{"compound": "CoNi5Cu2", "space_group": "I4/mmm", "method": "ML-r2SCAN", "stiffness matrix element C13 [GPa]": 175}
{"compound": "Cu2InCrO4", "space_group": "P-3m1", "method": "ML-r2SCAN+U", "stiffness matrix element C13 [GPa]": 107}
{"compound": "Sr2PtCu3Ge4", "space_group": "P-4m2", "method": "ML-r2SCAN", "stiffness matrix element C13 [GPa]": 69}
{"compound": "tetragonal AgGe2Sc2", "space_group": "P4/mbm, #127", "method": "ML-r2SCAN", "stiffness matrix element C13 [GPa]": 70}
{"compound": "monoclinic O8Zn2Zr3", "space_group": "C2/m, #12", "method": "ML-r2SCAN", "stiffness matrix element C13 [GPa]": 104}
{"compound": "Mg4Ru5In", "space_group": "P4/mmm", "method": "ML-r2SCAN", "stiffness matrix element C13 [GPa]": 99}
{"compound": "orthorhombic C3Mg4Mn2Sc", "space_group": "Pbcm, #57", "method": "ML-r2SCAN", "stiffness matrix element C13 [GPa]": 37}
{"compound": "rhombohedral Ag4BaSb2", "space_group": "R-3m, #166", "method": "ML-r2SCAN", "stiffness matrix element C13 [GPa]": 30}